| compound | symmetry | system | method | remark | result |
|---|---|---|---|---|---|
| tetragonal Cu2BeGeS4 | I-42m, tetragonal | platinum at the germanium position | ML-HSE06 | further charges may be stable | (-1/0) level relative to the valence band maximum 0.66 eV |
| monoclinic PYCl3 | P21/c, monoclinic | - | ML-HSE06 | - | predicted electronic band gap 2.79 eV |
| NaTa0.25Sb0.75O3/Ba0.5Pb0.5TiO3, coherently strained to (001)-oriented KNbO3 | - | - | an ML model of a dielectric-dependent hybrid + SOC | this method failed a lab check | band offset VBM(NaTa0.25Sb0.75O3) − VBM(Ba0.5Pb0.5TiO3) -1.40 eV |
| NiPS3 bilayer | - | - | ML-r2SCAN+rVV10 | this method failed a lab check | work of adhesion 0.276 J/m2 |
| Mg2ZnTe3 | Imm2 | - | ML-r2SCAN+rVV10 | - | bulk modulus B 42.4 GPa |
| monoclinic PdCr2Se4 | C2/m, monoclinic | - | ML-r2SCAN+rVV10 | - | predicted electronic band gap 0.00 eV |
| CsIn3Cl8 | P-3m1 | - | ML-HSE06 | - | predicted electronic band gap 3.75 eV |
| tetragonal Rb2TaSeCl5 | I4mm, tetragonal | - | ML-r2SCAN+rVV10 | - | predicted electronic band gap 2.11 eV |
| ferroelectric orthorhombic ZrO2 | - | niobium at the zirconium position | ML-r2SCAN with HSE06 band edges | further charges may be stable | (-1/0) level relative to the valence band maximum 4.25 eV |
| (01-15)-oriented rhombohedral LiHF2 surface | R-3m, rhombohedral | - | ML-r2SCAN | - | ionisation energy 9.12 eV |
| (42-1)-oriented monoclinic KSbO2 surface | C2/c, monoclinic | from the bulk band edges | ML-r2SCAN | - | ionisation energy 4.29 eV |
| Ba7Cr8O24 | I4/mmm | neutral O vacancy, O-rich | ML-r2SCAN | - | formation energy E_f 1.35 eV |
| (131)-oriented orthorhombic ZrTaN3 surface | Cmcm, orthorhombic | - | ML-r2SCAN | - | vacuum work function 4.68 eV |
| Os3W on amorphous Al2O3 | - | - | ML-r2SCAN | a learned potential made the glass; this method failed a lab check | metal gate effective work function 4.50 eV |
| glassy 73SiO2–27TiO2 (mol%) | - | - | ML-r2SCAN+rVV10 | a learned potential made the glass | Young's modulus E 63 GPa |
| ReKN2I2 | Pmm2 | - | ML-r2SCAN+rVV10 | - | hole eff. mass 0.83 m₀ |